Estimated by a model fitted to DFT

ML-predicted HSE predicts that K at an interstitial site adjacent to vanadium at an interstitial site in monoclinic ZrO₂ (P2₁/c) has a binding energy of the complex for (Kᵢ-vanadiumᵢ)•••• formed from Kᵢ• + vanadiumᵢ••• (energy cost of separating the pair) of -0.27 eV.
surrogate HSE gives the Al-Mo pair (AlGa–MoGa) in β-Ga₂O₃ (C2/m) a binding energy of the complex for (Al_Ga-Mo_Ga)••• formed from Al_Ga× + Mo_Ga••• (energy cost of separating the pair) of -0.08 eV.
ML-predicted HSE predicts that the As-F pair (As_Zr–Fᵢ) in monoclinic ordered Hf₀.₅Zr₀.₅O₂ (Pc) (ordered alloy structure) has a binding energy of the complex for neutral pair from neutral constituents (energy cost of separating the pair) of 3.07 eV.
ML-predicted HSE predicts that the Si-Cl pair (Si_N–Clᵢ) in wurtzite GaN (remark: shallow levels aren't counted) has a donor level (+/0) above Ev of 1.09 eV.
ML-predicted HSE predicts that Na on La's site next to interstitial Ni in hexagonal La2O3 (P-3m1) (remark: shallow levels aren't counted) has a double donor level (2+/+) above Ev of 0.68 eV.
ML-HSE predicts that the N-N pair (N_O–Nᵢ) in α-quartz SiO₂ (remark: shallow levels aren't counted) has a donor level (+/0) above Ev of 2.74 eV.
surrogate HSE gives B on In's site next to Mo on In's site in bixbyite In2O3 (Ia-3) a binding energy of the complex for (B_In-Mo_In)•• formed from B_In× + Mo_In•• (energy cost of separating the pair) of 0.46 eV.
surrogate HSE predicts that the Ni-O pair (Niᵢ–Oᵢ) in orthorhombic HfO₂ (Pca2₁) has a binding energy of the complex for neutral pair from neutral constituents (energy cost of separating the pair) of 2.25 eV.